Approximate values: calculated results with some random noise added.

For the energy of the lowest-lying structure found with net charge 0 and pair distance 2.52 Å, referenced to the closest pair of the (P_C + Al_C) complex in C (carbon) (Fd-3m, No. 227), approximate r2SCAN yields about -1.89 eV.
If approximate r2SCAN+rVV10 is used for the cubic zinc aluminate (111)/α-BiNbO4(010) interface, the resulting interfacial work of separation is about 2.47 J/m².
The table lists the approximate r2SCAN three-dimensional migration energy for interstitial Sn diffusion in bixbyite scandium oxide (charge state +4) as 2.5 eV.
Applied to P for Si in plane 2 (site 1, with 4 Si as neighbours) at a contact of amorphous Co0.50Si0.50 on Si, sample 2, approximate HSE06 (Ansatz, unrelaxed, k points: 2) gives the segregation energy with respect to a bulk site as -1.3 eV.
